Surrogate-model predictions

Task: estimate the estimated HSE06 hybrid DFT result for a vacant oxygen site neighboring hafnium-site molybdenum in m-HfO2 (remark: shallow levels aren't counted).
Answer: triple acceptor level (2-/3-) above E_v 5.27 eV

Task: estimate the ML-predicted HSE06 hybrid DFT result for gallium-site titanium neighboring antimony-site tellurium in cubic GaSb (remark: shallow levels aren't counted).
Answer: transition level (2+/0) above E_v 0.57 eV

Q: What does estimated HSE06 hybrid DFT give for a native carbon interstitial neighboring carbon-site germanium in 4H-SiC (P63mc, no. 186) (remark: shallow levels aren't counted)?
A: The triple donor level (3+/2+) above E_v is 0.25 eV.

Task: estimate the surrogate HSE06 hybrid DFT result for interstitial sodium neighboring interstitial hydrogen in beta-Si3N4 (remark: shallow levels aren't counted).
Answer: transition level (0/2-) above E_v 5.47 eV

Q: What does ML-estimated HSE06 hybrid DFT give for a vacant tin site neighboring tin-site carbon in rutile SnO2 (P42/mnm, no. 136) (remark: shallow levels aren't counted)?
A: The triple donor level (3+/2+) above E_v is 0.03 eV.

Q: What does ML-HSE06 hybrid DFT give for aluminum-site lithium neighboring nitrogen-site arsenic in wurtzite AlN (P63mc, no. 186) (remark: shallow levels aren't counted)?
A: The triple donor level (3+/2+) above E_v is 0.94 eV.

Q: What does ML-predicted HSE06 hybrid DFT give for Ga on W's site next to O on S's site in 2H-WS2 (P63/mmc) (remark: shallow levels aren't counted)?
A: The triple acceptor level (2-/3-) above E_v is 1.09 eV.

Task: estimate the surrogate HSE06 hybrid DFT result for C on O's site next to I on O's site in alpha-quartz SiO2 (P3221) (remark: shallow levels aren't counted).
Answer: triple donor level (3+/2+) above E_v 1.07 eV